Surrogate-model predictions

Pm-3m YbIn(100) on Pm-3m ThTe(110) | estimated r2SCAN+rVV10 | work of separation: 1.7 J/m²
WSi$_{2}$ (110) deposited on ZrN (100) | estimated r2SCAN+rVV10 | work of separation: 2.5 J/m²
P63/mmc Nb2AlC(0001) on Pnma PbBr2(001) | estimated r2SCAN+rVV10 (remark: this method failed a lab check: work of separation) | work of separation: 1.9 J/m²
Nb (110)/PbF$_{2}$ (111) interface | estimated r2SCAN+rVV10 (remark: this method failed a lab check: a work of adhesion's change between two substrates) | work of separation: 1.5 J/m²
RuAl (110) deposited on ZrSiO$_{4}$ (100) | estimated r2SCAN+rVV10 (remark: this method failed a lab check: work of separation) | work of separation: 1.1 J/m²
P21/m ZrTe3(10-1) on P63/mmc PtSn(10-10) | estimated r2SCAN+rVV10 | work of separation: 0.9 J/m²
BaAl$_{2}$Te$_{4}$ (100) deposited on CaCd$_{2}$Sb$_{2}$ (10-11) | estimated r2SCAN+rVV10 | work of separation: 0.3 J/m²
Pna21 BiInO3(010) on F-43m NbFeSb(110) | estimated r2SCAN+rVV10 | work of separation: 2.4 J/m²
Pt (111) deposited on KNbO$_{3}$ (100) | estimated r2SCAN+rVV10 (remark: this method failed a lab check: work of separation) | work of separation: 0.6 J/m²
Mg (10-10) deposited on LiCl (100) | estimated r2SCAN+rVV10 (remark: this method failed a lab check: work of separation) | work of separation: 0.2 J/m²
Pt (111)/ScB$_{2}$ (10−11) interface | estimated r2SCAN+rVV10 (remark: this method has passed no lab check, and failed one on pairs that react) | work of separation: 4.2 J/m²
cubic TaN (100) deposited on GaSb (110) | estimated r2SCAN+rVV10 (remark: this method failed a lab check: work of separation) | work of separation: 1.3 J/m²